Output of a DFT surrogate for known or invented materials:

Calculations on a nickel-on-hafnium substitution in Hf3GeO8 (P-43m, #215) (in the growth that favours it most) with ML-r2SCAN with HSE06 band edges (remark: further charges may be stable) yield a defect formation energy at the valence band maximum (q = +1) of 2.6 eV.

With ML-r2SCAN, we obtain for Tm2Fe12Ni5P11 (C2/m, #12) an ε2^inter(0.75 eV) of 41.

Calculations on SiN2 (Pbam, #55) with ML-HSE06 yield an electronic polarizability αe of 3.2 Å³ per formula unit.

Calculations on Fe2PdSn (F-43m, #216) with ML-r2SCAN yield a ΘD of 278 K.

Calculations on NaTlBiCl3F3 (Cmc21, #36) with ML-HSE06 yield an estimated Eg (with SOC) of 1.9 eV.

With ML-r2SCAN, we obtain for La3Ni2Rh2Si4 (Immm, #71) an ε2^inter(2 eV) of 14.

Calculations on CsRbCdS2 (Pmc21, #26) with ML-r2SCAN+rVV10 and HSE06 yield a sum of IR intensities of 1057 km/mol.

Calculations on Ba4Bi3B4N5 (I4/mmm, #139) with ML-r2SCAN+rVV10 yield a 633 nm reflectance of 30 %.

With ML-r2SCAN+rVV10, we obtain for GdHIBr (P63mc) an in-plane (ab) electron effective mass of 24 m0.

Calculations on the (0001) BaAs2O6 surface (P-31m, #162) (from the bulk band edges) with ML-r2SCAN yield a conduction band minimum below the vacuum level of -0.4 eV.

With ML-r2SCAN+U, we obtain for La2MgMoO6 (P-1) a d ln μ/d ln V of the magnetic moment μ of 0.2.

With ML-r2SCAN, we obtain for Ac7LaTe4N4 (I4/mmm) a volume of 29 Å3/atom.

With ML-r2SCAN+rVV10, we obtain for Ba2CaAg3Bi4 (P-4m2, #115) an ε2^inter(0.5 eV) of 10.

Calculations on GaAs0.1875Sb0.8125/Al0.9375Ga0.0625As0.9375Sb0.0625 on GaAs(001) with ML-HSE06 + spin-orbit coupling yield an estimated energy gap of Al0.9375Ga0.0625As0.9375Sb0.0625 of 1.8 eV.

Calculations on NaAuPuSe3 (Cmcm, #63) with ML-r2SCAN+rVV10 yield an electron mass parallel to the c-axis of 9 m0.